Machine-learning estimates, not calculations

[estimated hybrid DFT (HSE06)] HfO2 in Pca21, Sc on Hf's site next to interstitial K: E_bind (Sc_Hf⁰ + K_i¹⁺ → (Sc_Hf–K_i)¹⁺, isolated defects minus complex) = 0.32 eV